Predictions of a model fitted to DFT for possibly hypothetical materials (not simulated directly):

ML-r2SCAN run on Li4ScF7 [P-1] finished: effective mass of a hole (m*_h) = 15.4 m₀
ML-r2SCAN run on Ta2O2(Te2O5)(TeO3)2 [R3] finished: effective mass of a hole (m*_h) = 4.9 m₀
ML-r2SCAN run on Pr2W2O9 [P21/c] finished: effective mass of a hole (m*_h) = 6.0 m₀
ML-r2SCAN+U+rVV10 run on LaFeF6 [Fm-3m] finished: effective mass of a hole (m*_h) = 7.9 m₀
ML-r2SCAN+rVV10, averaged at 300 K run on Cs2GeTe3 [Cmc21] finished: direction-averaged hole mass = 1.37 m₀
ML-r2SCAN run on cubic ZnO2 finished: effective mass of a hole (m*_h) = 1.18 m₀
ML-r2SCAN run on Ca2ZnF6 [P21/c] finished: effective mass of a hole (m*_h) = 15.8 m₀
ML-r2SCAN run on ScAlCr2Pb3S21 [C2] finished: effective mass of a hole (m*_h) = 4.5 m₀
ML-r2SCAN+rVV10 run on K2PuCl6 [P-1] finished: effective mass of a hole (m*_h) = 7.0 m₀
an ML model of a calculation of effective masses (r2SCAN on HSE06's structure, without spin-orbit coupling) run on Cu3Ga3Si5Ge8S4 [I-4] finished: direction-averaged hole mass = 0.44 m₀
ML-r2SCAN run on Al2GeO5 [P1] finished: effective mass of a hole (m*_h) = 4.1 m₀
ML-r2SCAN run on Nd(SO4)(OH) [P21] finished: effective mass of a hole (m*_h) = 5.9 m₀
ML-r2SCAN run on Cs2NaLaF6 [Fm-3m] finished: effective mass of a hole (m*_h) = 7.3 m₀
ML-r2SCAN+rVV10 run on Ca11GaSb9 [Iba2] finished: effective mass of a hole (m*_h) = 0.46 m₀
ML-HSE06 with spin-orbit coupling where it matters, averaged at 300 K, over all directions run on In4Sb3P [Pmm2] finished: ⟨m_h*⟩ (HSE06) = 0.265 m₀
ML-r2SCAN+rVV10 run on Ba3Si2S7 [Cmmm] finished: effective mass of a hole (m*_h) = 1.56 m₀
ML-r2SCAN run on CsNaBe2F6 [C2/c] finished: effective mass of a hole (m*_h) = 16.3 m₀
ML-r2SCAN+rVV10 run on C8H8Cl2N2 [P21/c] finished: effective mass of a hole (m*_h) = 5.7 m₀
ML-r2SCAN+rVV10 run on LiHg2GaS4 [C2/m] finished: effective mass of a hole (m*_h) = 0.95 m₀
ML-r2SCAN run on Ba2UO5 [C2/c] finished: effective mass of a hole (m*_h) = 4.0 m₀
ML-r2SCAN+rVV10 run on Sr6AsN2I3 [C2/m] finished: effective mass of a hole (m*_h) = 10.6 m₀
ML-r2SCAN+U run on La4O5F3 [P1] finished: effective mass of a hole (m*_h) = 5.7 m₀
ML-r2SCAN run on Ag2GeF8 [P63/mmc] finished: effective mass of a hole (m*_h) = 2.92 m₀
ML-r2SCAN run on LiTl2AlF6 [Fm-3m] finished: effective mass of a hole (m*_h) = 1.52 m₀